Machine-learning estimates, not calculations

crystal & symmetry & case & functional & result \\
\hline
GaN & P63mc & P hopping via vacancies, wurtzite, on N's site, paired with a vacancy of N, charge +3 & estimated HSE06 & migration enthalpy 3.3 eV \\
InP & F-43m & migration of interstitial Be, zinc-blende, charge 0 & estimated HSE06 & migration barrier 1.01 eV \\
3C-SiC & - & Ru_C–V_C pair with charge 0 & surrogate r2SCAN & migration energy 5.14 eV \\
ZrO2 & P42/nmc & Cl migration by the vacancy mechanism, tetragonal, on O's site, paired with a vacancy of O, charge +1 & surrogate HSE06 & migration barrier 2.67 eV \\
monoclinic HfO2 & - & Se_int^0 & ML-estimated r2SCAN & long-range migration barrier 2.02 eV \\
SnO2 & P42/mnm & As substituting O and migrating via a O vacancy carrying total charge -1, rutile & ML-r2SCAN & diffusion barrier 3.13 eV \\
C & - & Ru_C bound to a nearest-neighbour C vacancy [0], diamond-cubic & ML-HSE06 & migration barrier 8.17 eV \\
La2O3 & - & interstitial Pd, q = +1, hexagonal & ML-r2SCAN & kinetic barrier to long-range diffusion 0.84 eV \\